# Estimates from a network trained on simulations for possibly hypothetical materials

[ML-r²SCAN+rVV10] amorphous Mg₁₈.₅Zn₁₂.₄Sn₇.₇Nb₄.₃O₅₇.₁ (remark: a learned potential made the glass): Young's modulus = 117 GPa
[ML-DFT-r2SCAN] amorphous zirconium-silicon-boron (77 at.% Zr, 14 at.% Si and 9 at.% B) (remark: a learned potential made the glass; the modulus is about 15% above a fully relaxed glass's): Young's modulus = 95 GPa
[ML-r²SCAN+rVV10] amorphous germanium-antimony-selenium (26 at.% Ge, 25 at.% Sb and 49 at.% Se) (remark: a learned potential made the glass): Young's modulus = 24.6 GPa
[ML-r²SCAN+rVV10] amorphous Ta40Te33Si27 oxide (remark: a learned potential made the glass): Young's modulus = 67 GPa